Estimates, from a fitted model

Columns: ML-estimated Debye temperature θ_D [K]; ML-estimated volume per atom [Å³]; ML-estimated hardness [GPa]
zinc vanadium nickel antimonide (ZnVNi2Sb2) is 307 17.0 5.3
Ti2Ca(PO5)2 is 596 11.9 7.7
nickel rhodium iridium germanide (NiRh0.18Ir0.82Ge) is 292 13.1 6.0
ScZnBO4 is 607 10.3 9
Ca-Ho-Mn-Co compound Ca2HoMn2Co2 is 245 22 3.0
zirconium niobium tantalum nitride (ZrNbTaN3) is 595 11.1 18
Ga-Hf-Pd compound GaHfPd2 is 188 16.0 3.8
Sr2MnGaO4.46F1.54 is 427 12.7 7.6
LuMn2 is 295 16.8 6.0
Sr-Al compound SrAl is 271 32 2.1
calcium silver germanide (Ca2AgGe3) is 301 22 3.9
Nb-V compound NbV2 is 319 15.3 4.5
Sn2LiOSi2 is 313 19.5 4.2
magnesium rhodium phosphide (MgRh2P2) is 365 14.3 8
Nb8Al41 is 612 16.2 5.0
TeTiP is 369 19.2 5.1
Nd-Cs-Cu compound NdCsCu4 is 162 23 2.7
La2CoGa8 is 316 19.4 2.9
V-Ni compound V0.6Ni0.4 is 437 12.5 6.4
lanthanum lead oxide (LaPbO3) is 308 15.8 4.8
Co3As2S2 is 388 14.0 6.1
Fd-3m Mo6NO6 is 465 11.6 13
CeMgNi is 227 22 3.5
YBi2 is 167 29 1.6